# ML estimates for possibly hypothetical materials (not simulated directly)

## Ti3Sb on SiGe(001)
ML-r2SCAN with HSE06 band edges results
remark: this method failed a lab check
electron barrier: 0.5 eV

## ZnO (0001̄) with a Sc₃RuC₄ overlayer
ML-r2SCAN with HSE06 band edges results
remark: this method failed a lab check
electron barrier: -0.1 eV

## Nb4N5 on Si(001)
ML-r2SCAN with HSE06 band edges results
remark: this method failed a lab check
electron barrier: 0.6 eV

## Rh2Si on GaN(0001)
ML-r2SCAN with HSE06 band edges results
remark: this method failed a lab check
electron barrier: 1.2 eV

## β-Ga₂O₃ (100) with a FeB₄ overlayer
ML-r2SCAN with HSE06 band edges results
remark: this method failed a lab check
electron barrier: 0.2 eV

## ZnO (0001) with a ZrPd₃ overlayer
ML-r2SCAN with HSE06 band edges results
remark: this method failed a lab check
electron barrier: -0.6 eV

## NbB on AlGaAs2(001)
ML-r2SCAN with HSE06 band edges results
remark: this method failed a lab check
electron barrier: 0.9 eV

## Nb3Ir on ZnO(000-1)
ML-r2SCAN with HSE06 band edges results
remark: this method failed a lab check
electron barrier: 0.2 eV

## MoN on AlGaN2(10-10)
ML-r2SCAN with HSE06 band edges results
remark: this method failed a lab check
electron barrier: 1.9 eV

## TiCr2 on Cd2SeTe(001)
ML-r2SCAN with HSE06 band edges results
remark: this method failed a lab check
electron barrier: 0.0 eV

## Ag3Sb on β-Ga2O3(001)
ML-r2SCAN with HSE06 band edges results
remark: this method failed a lab check
electron barrier: 1.2 eV

## Be4B on 3C-SiC(110)
ML-r2SCAN with HSE06 band edges results
remark: this method failed a lab check
electron barrier: 0.4 eV

## N-terminated diamond (100) with an YIn overlayer
ML-r2SCAN with HSE06 band edges results
remark: this method failed a lab check
electron barrier: 3.6 eV

## Si (100) with a HfGa₂ overlayer
ML-r2SCAN with HSE06 band edges results
remark: this method failed a lab check
electron barrier: 0.3 eV

## ZnO (101̄0) with a Fe₃Si overlayer
ML-r2SCAN with HSE06 band edges results
remark: this method failed a lab check
electron barrier: -0.1 eV

## CdS (0001) with a PtSn₄ overlayer
ML-r2SCAN with HSE06 band edges results
remark: this method failed a lab check
electron barrier: 0.2 eV

## Ga₂AsSb (001) with a Pd₅In₃ overlayer
ML-r2SCAN with HSE06 band edges results
remark: this method failed a lab check
electron barrier: 0.2 eV

## AlN (0001̄) with a Mo₃Ge overlayer
ML-r2SCAN with HSE06 band edges results
remark: this method failed a lab check
electron barrier: 2.6 eV

## 4H-SiC (0001) with a La₃Sn₇ overlayer
ML-r2SCAN with HSE06 band edges results
remark: this method failed a lab check
electron barrier: 1.3 eV

## Ge (111) with a ZrNi₃ overlayer
ML-r2SCAN with HSE06 band edges results
remark: this method failed a lab check
electron barrier: 0.5 eV

## β-Ga₂O₃ (100) with a ZrNi₃ overlayer
ML-r2SCAN with HSE06 band edges results
remark: this method failed a lab check
electron barrier: 0.2 eV

## ZnO (0001̄) with a Pt₂Ge overlayer
ML-r2SCAN with HSE06 band edges results
remark: this method failed a lab check
electron barrier: 0.3 eV

## CdSe (0001) with a Ta₃B₄ overlayer
ML-r2SCAN with HSE06 band edges results
remark: this method failed a lab check
electron barrier: -0.4 eV

## Cd₂SeTe (110) with a Ti₂N overlayer
ML-r2SCAN with HSE06 band edges results
remark: this method failed a lab check
electron barrier: -0.3 eV